Output of a DFT surrogate for possibly hypothetical materials (not first-principles results):

Crystal; Functional; n-type barrier height [eV]
Cd(0001) on a SrHfO₃(001) substrate; ML-r2SCAN+rVV10 with HSE06 band edges; 2.0
NiAl(110) on a Nb₂O₅(100) substrate; ML-r2SCAN+rVV10 with HSE06 band edges; 0.4
Cu(001) on MgO(001) (rock salt structure); ML-r2SCAN+rVV10 with HSE06 band edges; 3.5
W(110) on a MoO₃(100) substrate; ML-r2SCAN+rVV10 with HSE06 band edges; 0.3
Pd(001) on ZnF2(110) (rutile structure); ML-r2SCAN+rVV10 with HSE06 band edges; 1.8
Hf(0001) on a rutile-type SiO₂(110) substrate; ML-r2SCAN+rVV10 with HSE06 band edges; 3.3
Y(0001) on a rutile-type TiO₂(110) substrate; ML-r2SCAN+rVV10 with HSE06 band edges; 0.3
Ir(111) on a CaWO₄(001) substrate; ML-r2SCAN+rVV10 with HSE06 band edges; 1.7
Bi(0001) on a tetragonal zirconia-type ZrO₂(001) substrate; ML-r2SCAN+rVV10 with HSE06 band edges; 1.3
Cu(001) on a SrO(110) substrate; ML-r2SCAN+rVV10 with HSE06 band edges; 1.7
TiAl(101) on an Y₂O₃(110) substrate; ML-r2SCAN+rVV10 with HSE06 band edges; 1.5
Cr(110) on LiCl(110) (rock salt structure); ML-r2SCAN+rVV10 with HSE06 band edges; 2.8
Bi(0001) on an Al₂SiO₅(101) substrate; ML-r2SCAN+rVV10 with HSE06 band edges; 2.7
Bi(0001) on MgO(001) (rock salt structure); ML-r2SCAN+rVV10 with HSE06 band edges; 4.2
Os(0001) on an YAlO₃(100) substrate; ML-r2SCAN+rVV10 with HSE06 band edges; 3.5
Pd(001) on Sr-ended SrHfO3(010) (orthorhombic perovskite structure); ML-r2SCAN+rVV10 with HSE06 band edges; 3.1
Ag(111) on a Si-terminated La₂SiO₅(010) substrate; ML-r2SCAN+rVV10 with HSE06 band edges; 2.4
Al(001) on a Pb-terminated PbTiO₃(100) substrate; ML-r2SCAN+rVV10 with HSE06 band edges; 0.9
Pt(001) on a ZnWO₄(010) substrate; ML-r2SCAN+rVV10 with HSE06 band edges; 1.2
Pb(111) on a ScPO₄(100) substrate; ML-r2SCAN+rVV10 with HSE06 band edges; 1.7
W(110) on a diamond-type C(001) substrate; ML-r2SCAN+rVV10 with HSE06 band edges; 4.2
V(110) on a Sn-terminated CaSnO₃(010) substrate; ML-r2SCAN+rVV10 with HSE06 band edges; 0.5
Al(001) on a CaMoO₄(001) substrate; ML-r2SCAN+rVV10 with HSE06 band edges; 0.4
Hf(0001) on NaCl(001) (rock salt structure); ML-r2SCAN+rVV10 with HSE06 band edges; 1.9